compound	method	remark	electron barrier from Hg0.125Zn0.5Mg0.375S0.375Se0.625 into Zn0.125Mg0.875Se [eV]
Hg0.125Zn0.5Mg0.375S0.375Se0.625/Zn0.125Mg0.875Se on Zn0.25Cd0.75Se(001)	ML-HSE06 + spin-orbit coupling	this method failed a lab check	0.61